Estimates for ideal, clean interfaces

compound  functional  ideal work of separation [J/m2]
Al(110)/CuS2(100) interface  estimated r2SCAN+rVV10  1.62